Estimated by a model fitted to DFT

[ML-estimated HSE] HfO2 (Pca21), B on Hf's site next to Fe on Hf's site: binding energy (positive if they attract) (between neutral defects) = 0.66 eV